Values estimated by a neural network for possibly hypothetical materials (not simulated directly).

We ran ML-HSE06 + SOC on an In0.6875Ga0.3125As/In0.25Ga0.75As heterostructure on a (001) In0.0625Ga0.9375As substrate (remark: this method failed a lab check) and found that its band offset CBM(In0.25Ga0.75As) − CBM(In0.6875Ga0.3125As) is 0.26 eV.